Calculated results with some random noise added

{"formula": "bixbyite In2O3", "sg": "Ia-3", "case": "1NN complex of W on the In sublattice with Ga occupying one In site", "xc": "approximate HSE06", "binding energy (positive if they attract) (between neutral defects) [eV]": 0.3}
{"formula": "monoclinic HfO2", "sg": "P21/c", "case": "substitutional Ca on the Hf site directly beside substitutional Ba on the Hf site", "xc": "approximate HSE06", "remark": "the host may rearrange around Ba_Hf–Ca_Hf(-2)", "ε(-2/-4) above the valence band maximum [eV]": 2.05}
{"formula": "bcc Nb", "case": "He(i)", "xc": "approximate r2SCAN", "energy barrier for diffusion (excluding formation) (in all three dimensions) [eV]": 0.35}
{"formula": "TiSi2", "case": "Ti-site Co with an adjacent Ti vacancy, C54", "xc": "approximate r2SCAN", "remark": "The search reached its limit of time before it had tried every likely hop, so a lower path is likelier than usual", "diffusion barrier (along [1 -1 0]) [eV]": 4.52}
{"formula": "wurtzite GaN", "case": "C_Ga-V_Ga pair", "xc": "approximate HSE06", "ε(+1/0) measured down from the conduction band edge [eV]": 2.25}
{"formula": "zinc-blende SiGe", "case": "substitutional Ga on the Si site with substitutional As on the Si site as its nearest neighbour, an ordered alloy", "xc": "approximate HSE06", "remark": "As_Si–Ga_Si(0) can rearrange into a lower defect", "binding energy of the pair in charge state 0 [eV]": 0.26}
{"formula": "α-Al2O3", "case": "Ca on Al's site next to a vacancy of Al", "xc": "approximate HSE06", "remark": "Ca_Al–v_Al can rearrange into a lower defect; v_Al can rearrange into a lower defect", "pair binding energy at total charge -3 [eV]": -0.05}
{"formula": "monoclinic ZrO2", "sg": "P21/c", "case": "Ti at a site normally held by Zr and substitutional N on the O site side by side", "xc": "approximate HSE06", "-1/-2 level relative to the VBM [eV]": 3.83}
{"formula": "Hf0.5Zr0.5O2 in hafnia's polar orthorhombic form, with Hf and Zr in alternate (001) planes", "case": "F on O's site next to a vacancy of Zr", "xc": "approximate HSE06", "remark": "the host may rearrange around F_O–v_Zr(0); F_O–v_Zr can rearrange into a lower defect; the host may rearrange around v_Zr(-1); v_Zr can rearrange into a lower defect", "association energy for F_O(+1) + v_Zr(-1) → F_O–v_Zr(0) [eV]": 1.26}
{"formula": "wurtzite AlN", "sg": "P63mc", "case": "oxygen atom occupying a nitrogen site beside substitutional carbon on the nitrogen sublattice", "xc": "approximate HSE06", "binding energy (positive if they attract) (C_N(-1) + O_N(-1) → C_N–O_N(-2)) [eV]": 0.22}
{"formula": "c-Si", "case": "nearest-neighbour configuration of an interstitial C atom and one H atom in an interstitial position", "xc": "approximate HSE06", "complex binding energy with E_F at the conduction band's bottom [eV]": 2.33}
{"formula": "β-Ga2O3", "case": "Ge occupying one Ga site next to a single N atom replacing O", "xc": "approximate HSE06", "complex binding energy with E_F at mid-gap [eV]": 0.6}
{"formula": "bulk 2H-MoS2", "case": "interstitial Zn atom in the 0 charge state", "xc": "approximate HSE06", "migration barrier (within the (0 0 1) plane) [eV]": 0.64}
{"formula": "tetragonal SrTiO3", "sg": "I4/mcm", "case": "vacancy of Sr next to interstitial H", "xc": "approximate HSE06", "remark": "sensitive to the host's soft mode; the perfect host can distort, which the reference lacks; the host may rearrange around v_Sr–H_i(+1)", "transition level above valence band (+1/-1) [eV]": 0.81}
{"formula": "cuprite Cu2O", "case": "V_O-V_O pair", "xc": "approximate HSE06", "neutral-state association energy [eV]": -0.42}
{"formula": "zinc-blende CdTe", "case": "P_i(+1)", "xc": "approximate r2SCAN", "remark": "At the highest saddle the closed shell isn't the lowest electronic state", "activation energy for migration (in all three dimensions) [eV]": 1.17}
{"formula": "beta-Si3N4", "sg": "P63/m", "case": "C_N-Mg_Si pair", "xc": "approximate HSE06", "remark": "C_N–Mg_Si can rearrange into a lower defect", "energy lowering upon pairing, C_N(+1) + Mg_Si(0) → C_N–Mg_Si(+1) [eV]": 0.91}
{"formula": "quartz-type GeO2", "case": "Be interstitial [+2]", "xc": "approximate HSE06", "kinetic barrier to long-range diffusion (along [0 0 1]) [eV]": 0.47}
{"formula": "4H-SiC", "case": "substitutional Ti on the Si sublattice paired with a missing Si atom", "xc": "approximate HSE06", "remark": "Ti_Si–v_Si(-4) may not be converged; Ti_Si–v_Si can rearrange into a lower defect", "ε(-3/-4) − E_V [eV]": 3.3}
{"formula": "zinc-blende GaAs", "case": "single Te atom replacing As and H at an interstitial site side by side", "xc": "approximate HSE06", "binding energy (positive if they attract) (Fermi level at the valence band's top) [eV]": -0.64}
{"formula": "La2O3", "sg": "P-3m1", "case": "Zn substituting La and migrating via a La vacancy [-4], hexagonal", "xc": "approximate r2SCAN", "remark": "The guest and the vacancy have formal charges of one sign, so they may repel, and be kept together only by the definition", "hopping barrier for long-range diffusion (within the (0 0 1) plane) [eV]": 1.36}
{"formula": "Y3Al5O12", "sg": "Ia-3d", "case": "diffusing C interstitials [-2], garnet", "xc": "approximate r2SCAN", "migration barrier (in all three dimensions) [eV]": 1.45}
{"formula": "alpha-quartz SiO2", "sg": "P3221", "case": "substitutional P on the Si site with interstitial H as its nearest neighbour", "xc": "approximate HSE06", "remark": "P_Si–H_i(+2) is lower with its parts further apart", "complex binding energy for total charge +2 [eV]": -1.85}
{"formula": "CaF2", "case": "interstitially diffusing P carrying total charge -1, fluorite-type", "xc": "approximate r2SCAN", "energy barrier for diffusion (excluding formation) (within the (1 1 1) plane) [eV]": 0.47}